This document contains no calculations or measurements, only machine-learned estimates of what each named method would give. Some random noise has been added.

In the case of a nearest-neighbor Mg_Si–Mn_Si pair in β-silicon nitride (P6₃/m, hexagonal), the E_bind (energy released on pairing) for neutral defects from ML-estimated HSE06 hybrid DFT is about 1.3 eV.
Entry for substitutional As on the Ge site where La0.6Al0.4O1.5 meets Ge(100) (remark: an idealized interface; a learned potential made the glass): ML-estimated r2SCAN meta-GGA segregation energy (minimum dopant energy over interface sites minus its energy within the semiconductor) = -0.5 eV.
Within the ML-estimated HSE06 hybrid DFT approximation, the association energy (positive if bound) for neutral pair from neutral constituents for a pair made of a C interstitial defect and a H-for-S substitution in tungstenite (tungsten disulfide) (P6_3/mmc, No. 194) takes the value 3.3 eV.
Modelling an interface holding 8.8e14 atoms/cm² of P between Au(001) and rutile-type IrO2(110) (remark: not checked against measurements) with ML-estimated r2SCAN meta-GGA, one finds that the interfacial work of separation (both surfaces relaxed, impurity retained by the one that binds it more strongly) is 1.4 J m⁻².
ML-estimated r2SCAN meta-GGA best-site segregation energy for Ga on Si(110) with one O atom in an interstitial position at the interface (remark: an idealized interface): -0.4 eV.
For Zn on Ge's site next to interstitial O in rutile GeO2 (P42/mnm), the E_bind (neutral pair from neutral constituents, positive = bound) at the ML-estimated HSE06 hybrid DFT level of theory is 0.7 eV.
Within the ML-estimated r²SCAN+rVV10 approximation, the interfacial work of separation for the TiAl(101)/Hf-terminated orthorhombic perovskite-type SrHfO3(010) interface with 10.0 Mg atoms per square nanometre (remark: this method failed a lab check: a work of adhesion's change between two substrates) takes the value 1.17 J m⁻².
For an interstitial N atom at the plane of contact between Pt2Si (ThH2 type) and Si(111) (remark: an idealized interface), the segregation energy (best interface site versus semiconductor bulk, negative values favour pile-up) at the ML-estimated r2SCAN meta-GGA level of theory is -0.40 eV.
If ML-estimated HSE06 hybrid DFT is used for Y on Ti's site next to interstitial F in anatase TiO2 (I41/amd), the resulting complex binding energy (isolated defects minus complex) for neutral defects is about 1.13 eV.
Turning to Mg on the Ge sublattice at the interface of Mo3Si on Ge(100) (remark: an idealized interface), the ML-estimated r2SCAN meta-GGA dopant segregation energy (best interface site relative to the semiconductor interior, negative if the interface is preferred) amounts to about -2.1 eV.
ML-estimated HSE06 hybrid DFT | the Fe interstitial trapped by a monovacancy with two Si substituted in its first shell in Ge | incremental binding energy (separate cluster and interstitial minus the combined complex, all neutral) | 4.3 eV
Using ML-estimated HSE06 hybrid DFT, we find that the binding energy (positive if they attract) (between neutral defects) for Na on C's site next to interstitial Fe in C (Fd-3m) is 8.3 eV.
The short answer is that the ML-estimated HSE06 hybrid DFT E_bind (isolated defects minus complex) for neutral pair from neutral constituents for the P-P pair (P_C–P_Si) in 4H-SiC is 2.1 eV.
The entry for a Mo–Bi defect pair (Mo(i)–Bi(O)) in HfSiO4 (I41/amd) records the ML-estimated HSE06 hybrid DFT binding energy E_b for neutral pair from neutral constituents (energy released on pairing) as 4.7 eV.
The energy of segregation (dopant at the optimal interface site minus dopant in the semiconductor) for the Se-on-Si substitution at the junction of La5Si3 and Si(100) (remark: an idealized interface), according to ML-estimated r2SCAN meta-GGA, is -3.8 eV.
We consider Mo(110) bonded to rock salt-type ZrN(110) with 3.4 atoms of O per square nanometre in between (remark: this method has passed no lab check, and failed one on pairs that react), for which the ML-estimated r²SCAN+rVV10 film-substrate work of separation (including relaxation, with the impurity remaining on the surface where it is more stable) is 2.40 J m⁻².
